Estimates for ideal, clean interfaces

Formula, Method, Remark, Ideal work of separation [J/m²]
hafnium diboride (0001) grown on indium phosphide (111)A, estimated r2SCAN+rVV10, this method failed a lab check: work of separation, 3.16
Fm-3m SrS(100) on Fd-3m C(110), estimated r2SCAN+rVV10, -, 0.53
PdHg (110) grown on NbAu2 (10-10), estimated r2SCAN+rVV10, -, 3.55
trititanium aluminide (10-10) grown on antimony (0001), estimated r2SCAN+rVV10, -, 2.43
R-3m CdCN2(01-12) on Pnma Ca2GeO4(100), estimated r2SCAN+rVV10, -, 0.87
Fm-3m Fe3Al(111) on P63/mmc Re(0001), estimated r2SCAN+rVV10, -, 4.21
Ti3InN (110) grown on Cu6Sn5 (100), estimated r2SCAN+rVV10, -, 3.31
rhenium (0001) grown on cubic tantalum nitride (100), estimated r2SCAN+rVV10, -, 3.97